Estimated by a model fitted to DFT

One P atom in place of a host Ge atom with a single Zn atom replacing Ge as its nearest neighbour in alpha-Ge was studied in estimated HSE06, where its binding energy of the neutral pair equals 1.65 eV.
Within estimated HSE06, the 1NN complex of a vacancy on the Ga sublattice with As occupying one Ga site in zinc-blende GaAs is found to have an energy gain upon As_Ga(+2) + v_Ga(-2) → As_Ga–v_Ga(0) of 1.36 eV.
The B_Ti-W_Ti pair in anatase TiO2 in I41/amd was studied in ML-estimated HSE06, where its fixed-charge binding energy (q = +1) equals 0.49 eV.
Within ML-estimated HSE06, the nearest-neighbour pair of an interstitial N atom and Ca on the Sn sublattice in rutile SnO2 is found to have a binding energy for all-neutral constituents of 3.85 eV.
A complex of Mg in place of one Zn atom and an extra, interstitial Na atom in wurtzite ZnO was studied in estimated HSE06, where its Fermi-level-dependent binding energy at the conduction band's bottom equals 0 eV.
Within surrogate HSE06, the first-neighbour pair formed by substitutional Cu on the Ga site and the N monovacancy in wurtzite GaN in P63mc is found to have a binding energy when E_F lies at the conduction band's bottom of 1.89 eV.
Within ML-estimated HSE06, one Si atom in place of a host N atom adjacent to Sc on the Al sublattice in wurtzite AlN in P63mc is found to have an association energy for Sc_Al(0) + Si_N(-1) → Sc_Al–Si_N(-1) of 0.04 eV.
A Te atom occupying an O site beside substitutional Br on the O sublattice in bixbyite In2O3 was studied in estimated HSE06, where its pair binding energy (Br_O(+1) + Te_O(0) → Br_O–Te_O(+1)) equals 0.26 eV.